Estimated by a model fitted to DFT

{"formula": "β-Si3N4", "case": "N_Si-P_Si associate", "xc": "ML-predicted HSE06", "remark": "shallow levels aren't counted", "Ec − ε(-2/-4) [eV]": 1}
{"formula": "α-GaN", "case": "I_N-Zr_Ga associate", "xc": "ML-estimated HSE06", "remark": "shallow levels aren't counted", "Ec − ε(+3/+1) [eV]": 0.89}
{"formula": "monoclinic HfO2", "sg": "No. 14", "case": "Nb_Hf-Cu_i associate", "xc": "ML-HSE06", "remark": "shallow levels aren't counted", "Ec − ε(0/-2) [eV]": 0.56}
{"formula": "beta-Ga2O3", "case": "Y_Ga-Cu_i associate", "xc": "estimated HSE06", "remark": "shallow levels aren't counted", "Ec − ε(+2/+1) [eV]": 2.34}